# Estimates from a network trained on simulations for real and hypothetical materials (not first-principles results)

compound & space group & theory & result \\
\hline
Ca3Fe3(AsO4)4 & P21/c & ML-r2SCAN+U & hole mass 40 m_e \\
Sr2Cu2FeBiO7 & Ima2 & ML-r2SCAN+U & hole mass 0.8 m_e \\
Na2NiO3 & Fddd & ML-r2SCAN+U & hole mass 4 m_e \\
CsHgAlTe3 & P21/c & ML-r2SCAN & hole mass 1.1 m_e \\
Ca4SrSn5O15 & P4/mmm & ML-HSE06 with spin-orbit coupling where it matters, averaged at 300 K, over all directions & mean hole mass in HSE06 2.1 mₑ \\
Ba7Sr2Mg15P16 & Fddd & ML-r2SCAN+rVV10 & hole mass 0.9 m_e \\
CsAl5Se8 & C2/m & ML-r2SCAN & hole mass 1.0 m_e \\
BiSbCl8 & P-1 & ML-r2SCAN & hole mass 7 m_e \\